Output of a DFT surrogate for possibly hypothetical materials

[ML-r2SCAN] lithium silver oxide (Li₃AgO₂) (space group No. 72), (1 1 2) face: IP = 3.85 eV
[ML-HSE06] Rb2Mg3Te4 (space group Ibam): predicted E_gap = 3.27 eV